Learned estimates of DFT results for possibly hypothetical materials (not simulated directly).

We ran ML-DFT (r2SCAN) on CoAlN [R-3m, No. 166] and found that its magnitude of the spin polarization at the Fermi level is 2.1 %.

When the (001) surface of Au4In3 [I4/mmm] is calculated with ML-DFT (r2SCAN), the half the trace of the surface stress tensor (tensile positive) is 0.83 N/m.

We ran ML-DFT (r2SCAN) on Nb<sub>2</sub>TiN<sub>3</sub> [P-3m1, No. 164] and found that its density is 7.38 g cm⁻³.

We ran ML-r2SCAN+rVV10 on BaIn<sub>6</sub>Bi<sub>2</sub> [P4/mmm, No. 123] and found that its DOS at the Fermi level is 0.433 per eV per atom.

We ran ML-DFT (r2SCAN) on ScFeSb [F-43m, No. 216] and found that its Weiss temperature θ<sub>W</sub> is 276 K.

We ran ML-DFT (r2SCAN) on K<sub>4</sub>LaPrF<sub>10</sub> [Pnma, No. 62] (temp. 300 K) and found that its median phonon group velocity (heat-carrying modes) is 2.12 km s⁻¹.

We ran ML-r2SCAN+SOC on Rb<sub>2</sub>Ca(TeO<sub>3</sub>)<sub>2</sub> [R-3m, No. 166] and found that its conduction-band spin splitting Δ<sub>c</sub> is 0.0 meV.

We ran ML-DFT (r2SCAN) on Sr<sub>11</sub>Yb<sub>4</sub>V<sub>6</sub>O<sub>32</sub> [I4/mmm, No. 139] (temp. 300 K) and found that its phonon frequency at which cumulative κ<sub>lat</sub> reaches 50% of the total is 64.1 cm-1.

We ran ML-HSE06+SOC on Ga<sub>0.0625</sub>In<sub>0.9375</sub>As/Al<sub>0.3125</sub>Ga<sub>0.6875</sub>As on GaSb(001) and found that its estimated band gap of In<sub>0.9375</sub>Ga<sub>0.0625</sub>As is 0.243 eV.

When La3PdCu2In3 [P-62m] is calculated with ML-DFT (r2SCAN), the solar absorptance of an opaque sample is 42.2 %.

When Pa(HSO3)2 [P-3m1] is calculated with ML-r2SCAN+rVV10 shifted to the HSE06 gap, the direct optical absorption onset E<sub>onset</sub> at 10 μm⁻¹ is 6.25 eV.

We ran ML-DFT (r2SCAN) on BaCa<sub>4</sub>Th<sub>4</sub>Mg<sub>24</sub>Al<sub>10</sub> [Amm2, No. 38] and found that its Debye characteristic temperature is 352 K.